an ML model of a dielectric-dependent hybrid + SOC gives β-AlGaO$_3$/β-Al$_{0.25}$In$_{0.25}$Ga$_{1.5}$O$_3$ on a (001) β-Ga$_2$O$_3$ substrate (remark: this method failed a lab check) a conduction band lineup (β-Al$_{0.25}$In$_{0.25}$Ga$_{1.5}$O$_3$ measured from β-AlGaO$_3$) of -0.89 eV. an ML model of a dielectric-dependent hybrid + SOC predicts that Ba$_x$Pb$_{1-x}$HfO$_3$ (x = 0.5)/LaSc$_x$In$_{1-x}$O$_3$ (x = 0.75) on a (001) SrHfO$_3$ substrate (remark: this method failed a lab check) has a conduction band lineup (LaSc$_{0.75}$In$_{0.25}$O$_3$ measured from Ba$_{0.5}$Pb$_{0.5}$HfO$_3$) of 1.70 eV. an ML model of a dielectric-dependent hybrid + SOC predicts that β-(Al$_x$Ga$_{1-x}$)$_2$O$_3$ (x = 0.75)/β-AlGaO$_3$ on a (010) β-Al$_{1.25}$In$_{0.5}$Ga$_{0.25}$O$_3$ substrate (remark: this method failed a lab check) has a conduction band lineup (β-AlGaO$_3$ measured from β-Al$_{1.5}$Ga$_{0.5}$O$_3$) of -0.38 eV. an ML model of a dielectric-dependent hybrid + SOC gives LaScO$_3$/KTaO$_3$ on a (001) K$_{0.5}$Ag$_{0.5}$TaO$_3$ substrate (remark: this method failed a lab check) a conduction band lineup (KTaO$_3$ measured from LaScO$_3$) of -2.57 eV.